Estimates, from a fitted model

For each compound: ML-estimated volume per atom [Å³/atom]; ML-estimated melting point [K]
SnSbCS$_{4}$ = 23.9 675
monoclinic Ho$_{2}$GeO$_{5}$ (P2$_{1}$/c) = 13.58 2151
PrSbPb$_{2}$O$_{6}$ = 15.08 1647
Na3Bi0.6In0.4P2O8 = 12.95 1198
SrY2Sb0.2Ge1.8 = 26.7 1903
CoRbLi$_{2}$F$_{6}$ = 12.83 942
EuLa$_{2}$IO$_{4}$ = 19.52 2055
FeAg2H2C5N6O2 (C2/c) = 15.50 569
Ga$_{3}$O$_{12}$I = 14.65 762
NiRbF$_{6}$ = 14.23 531
Ga$_{4}$Cs$_{11}$P$_{4}$Cl$_{16}$ = 34.1 782
LiRbTe = 32.4 1072
Tl$_{5}$Se$_{3}$ = 29.1 732
Dy$_{3}$C$_{2}$I$_{3}$ = 26.1 1506
CdBi$_{4}$Se$_{7}$ = 27.8 1020
TaNd$_{3}$P$_{3}$H$_{3}$O$_{13}$ = 12.54 1411
Sn$_{2}$Ca$_{3}$As$_{4}$ = 25.7 1388
Ba$_{2}$Pr$_{4}$SiHg$_{6}$S$_{16}$ = 24.6 1280
monoclinic Ba$_{2}$As$_{7}$Br (P2$_{1}$/m) = 28.7 1136
orthorhombic CuVRbO$_{4}$ (Imma) = 14.72 1208
Cu$_{1.7765}$Zn$_{0.0935}$Co$_{0.43}$Fe$_{0.7}$DyO$_{5}$ = 11.10 1517
tetragonal TlNa$_{5}$O$_{4}$ (P4$_{2}$/nmc) = 14.96 1164
K$_{2}$GeAg$_{2}$Te$_{4}$ = 31.6 908
Cu2H3Nb3Cl2N3 (Cmc21) = 12.12 1135
AlLaBaO$_{4}$ = 14.99 1993
WCoTl$_{4}$C$_{8}$N$_{8}$Cl$_{3}$ = 20.1 630
MoGa$_{2}$O$_{6}$ = 10.74 1488
Sr2Cd0.6Be0.4As2 = 27.0 1526
YIrS3 = 18.59 1703
Cu$_{3}$As$_{4}$H$_{8}$N$_{2}$Cl$_{4}$O$_{12}$ = 12.53 587
C7H8ClGaNO = 11.53 479
VMn$_{2}$O$_{4}$ = 11.52 1695